Properties predicted by machine learning for real and hypothetical materials

When Ta4CrRh3C8(10-1) surface (space group C2) is calculated with ML-r2SCAN meta-GGA, the γ_surf is 1.68 J m-2.
We ran ML-GW (G0W0 from r2SCAN) on Rb3BAs2 (space group Immm) and found that its estimated energy gap is 2.77 eV.
We ran ML-r2SCAN with HSE06 band edges on the point defect V_Na in Na2S (space group Fm-3m) (remark: further charges may be stable) and found that its (0/-) level relative to the valence band maximum is 1.27 eV.
We ran ML-r2SCAN+rVV10 on Pnma YCuS2(100) on Fm-3m RbBr(100) (remark: this method failed a lab check) and found that its interface separation energy is 0.33 J m-2.
When amorphous 47.5Ta2O5-22Bi2O3-30.5GeO2 (mol%) is calculated with ML-r2SCAN+rVV10 (remark: a learned potential made the glass), the Young's modulus is 74 GPa.
We ran ML-r2SCAN meta-GGA on Sr2SnO4 (space group P2_1/c) and found that its ε_inf is 3.53.
When amorphous Al0.45Y0.29Si0.26O1.185N0.296 is calculated with ML-r2SCAN meta-GGA (remark: a learned potential made the glass), the formation energy E_f is -2.86 eV atom⁻¹.
We ran ML-r2SCAN+rVV10 on the VB2(10-12) [P6/mmm]/RuAl(110) [Pm-3m] interface (remark: this method failed a lab check) and found that its interface separation energy is 4.47 J m-2.
We ran ML-r2SCAN meta-GGA on AgZnAl4 (space group P6_3/mmc) and found that its plasma energy ħω_p is 8.12 eV.
We ran ML-r2SCAN meta-GGA on an isolated Hf solute atom in Cu (space group Fm-3m) and found that its heat of solution with respect to the pure elemental solute is 0.60 eV.
When amorphous Hf28Si37C24H11 (2.905 g/cm3) is calculated with ML-r2SCAN meta-GGA (remark: a learned potential made the glass), the static dielectric constant ε_0 is 17.4.
We ran ML-r2SCAN+rVV10 with HSE06 band edges on the point defect Ni_Sb in SrSb2F12 (space group P-1) (optimal growth conditions for forming the defect) (remark: further charges may be stable) and found that its formation energy with the Fermi level at midgap is 2.22 eV.